Machine-learning estimates for real and hypothetical materials (not calculations):

With ML-HSE, we obtain for PbPtSe3 in P21/m an estimated band gap of 0.1 eV.
Calculations on beryllium molybdate in P3121 with an ML model of an optimally tuned hybrid with spin-orbit coupling yield an estimated band gap of 7.2 eV.
With ML-HSE, we obtain for C14H16Ga2FeO4 in C2/m an estimated band gap of 4.7 eV.
With ML-HSE, we obtain for Ag2LiSb3O9 in Pnn2 an estimated band gap of 1.7 eV.
With ML-HSE, we obtain for NdAuSn in P63mc (remark: 4f levels left out) an estimated band gap of 0.0 eV.
Calculations on rubidium mercury telluride (Rb3HgTe3) in P-1 with ML-HSE yield an estimated band gap of 1.5 eV.
Calculations on GeK16O16Se8Ti7 in Cm with ML-HSE yield an estimated band gap of 3.5 eV.
With ML-HSE, we obtain for zinc platinum oxide (ZnPtO2) in P42/mmc an estimated band gap of 1.7 eV.
Calculations on HoO6SbSr2 in Fm-3m with ML-HSE (remark: 4f levels left out) yield an estimated band gap of 5.6 eV.
With ML-HSE, we obtain for lanthanum platinum oxide (La4Pt6O19) in I23 an estimated band gap of 0.0 eV.
Calculations on BBeO4V in Pnma with ML-HSE yield an estimated band gap of 2.9 eV.
With ML-DD-RSH-CAM with spin-orbit coupling, we obtain for Ge3P3SbTe2 in P21 an estimated band gap of 1.1 eV.
Calculations on Ba2BiF12K4Tl in P21/m with ML-HSE yield an estimated band gap of 5.4 eV.
Calculations on Y2Zn2Se5 in C2/m with ML-HSE yield an estimated band gap of 2.1 eV.
With ML-HSE, we obtain for samarium beryllium scandium sulfide (SmBe2ScS5) in Cmc21 (remark: 4f levels left out) an estimated band gap of 2.1 eV.
Calculations on potassium sodium zinc fluoride (KNa2Zn2F7) in R32 with ML-HSE yield an estimated band gap of 6.4 eV.